ML-r2SCAN+rVV10 predicts that HfN(100)/single-layer SnSe2 has an unrelaxed work of adhesion of 2.98 J/m2.